Machine-learning estimates, not calculations

ML-HSE06 predicts that a lithium atom occupying a hafnium site paired with an extra, interstitial nitrogen atom in monoclinic HfO2 (space group P21/c) has an energy lowering upon pairing, Li_Hf(-3) + N_i(+2) → Li_Hf–N_i(-1) of 3.16 eV.

ML-estimated HSE06 predicts that one Li atom in an interstitial position directly beside an extra N atom between lattice sites in 4H-SiC has a binding energy of the pair in charge state +2 of 0.34 eV.

surrogate HSE06 gives the P-on-Si substitution and Bi substituting for Ge side by side in zinc-blende SiGe (an ordered alloy) an energy released by the reaction Bi_Ge(+1) + P_Si(+1) → Bi_Ge–P_Si(+2) of -0.4 eV.

ML-predicted HSE06 predicts that a complex of an interstitial vanadium atom and lithium incorporated on the silicon sublattice in alpha-quartz silica (space group P3221) has a binding energy E_b ((Li_Si-vanadium_i)^{0} formed from Li_Si^{-} + vanadium_i^{+}, energy cost of separating the pair) of 5.11 eV.

surrogate HSE06 gives Cd on the La site next to Ge substituting for La in hexagonal La2O3 (space group P-3m1) a binding energy (positive if they attract) (Cd_La(-1) + Ge_La(+1) → Cd_La–Ge_La(0)) of 0.44 eV.

ML-estimated HSE06 gives the C-on-Zr substitution in the first coordination shell of the Fe_Zr substitutional defect in Hf0.5Zr0.5O2 in hafnia's polar orthorhombic form, with Hf and Zr in alternate (001) planes a pair binding energy (C_Zr(+2) + Fe_Zr(+1) → C_Zr–Fe_Zr(+3)) of 0.37 eV.

surrogate HSE06 predicts that the Cr_i-Si_i pair in diamond cubic Si (space group Fd-3m) has a binding energy (positive if they attract) (between neutral defects) of 2.28 eV.

surrogate HSE06 predicts that Hf at a site normally held by Ga directly beside a single Ag atom replacing Ga in beta-Ga2O3 (space group C2/m) has a complex binding energy, Ag_Ga(-1) + Hf_Ga(+1) → Ag_Ga–Hf_Ga(0) of 0.59 eV.

surrogate HSE06 gives substitutional Cd on the In sublattice paired with an O interstitial in bixbyite In2O3 (space group Ia-3) a binding energy (positive if they attract) (Fermi level at the host's own trapped hole's level) of 0.44 eV.

ML-estimated HSE06 predicts that Zn on Al's site next to interstitial Cr in theta-Al2O3 (space group C2/m) has a binding energy (positive if they attract) (Zn_Al(-1) + Cr_i(0) → Zn_Al–Cr_i(-1)) of 0.4 eV.

ML-predicted HSE06 predicts that Na on Ga's site next to interstitial F in wurtzite GaN (space group P63mc) has a binding energy, neutral complex from neutral partners of 1.98 eV.

surrogate HSE06 gives the V_O-V_O pair in monoclinic ZrO2 a binding energy of the complex formed via v_O(-1) + v_O(-1) → v_O–v_O(-2) of 0.21 eV.

ML-HSE06 predicts that one O atom in place of a host N atom and B on the Al sublattice on neighbouring sites in wurtzite AlN has a binding energy of the complex formed via B_Al(0) + O_N(+1) → B_Al–O_N(+1) of 0.73 eV.

estimated HSE06 gives a nearest-neighbor pair of Mg substituting for C and I replacing a C atom in C (space group Fd-3m) a stabilization energy of the pair in I_C(+1) + Mg_C(-2) → I_C–Mg_C(-1) of 4.64 eV.

ML-HSE06 gives La in place of one Be atom paired with a Te_O substitution in wurtzite BeO a pair binding energy at total charge +3 of 0.06 eV.

ML-predicted HSE06 predicts that a complex of a single In atom replacing Ga and interstitial Cl at nearest-neighbour separation in ZB GaAs has an equilibrium binding energy at mid-gap of 0.08 eV.

surrogate HSE06 predicts that the first-neighbour pair formed by Ga substituting for Mo and Li at an interstitial site in bulk 2H-MoS2 has a complex binding energy, Ga_Mo(-3) + Li_i(+1) → Ga_Mo–Li_i(-2) of 1.41 eV.

surrogate HSE06 gives the first-neighbour pair formed by Hf occupying one Zn site and Ti at a site normally held by Zn in crystalline InGaZnO4, with Ga and Zn ordered in rows a binding energy of the pair in charge state +4 of -0.98 eV.

surrogate HSE06 predicts that a single Cl atom replacing Ge directly beside the As-on-Ge substitution in diamond-cubic Ge has a complex binding energy, As_Ge(+1) + Cl_Ge(+1) → As_Ge–Cl_Ge(+2) of 0.82 eV.

estimated HSE06 gives substitutional W on the Sn site and the Te_O substitutional defect side by side in rutile SnO2 a Fermi-level-dependent binding energy at mid-gap of 0.42 eV.

estimated HSE06 predicts that a complex of substitutional Ti on the Si site and a vacancy on the Si sublattice at nearest-neighbour separation in ZrSiO4 (space group I41/amd) has a binding energy (Fermi level at mid-gap) of 0.33 eV.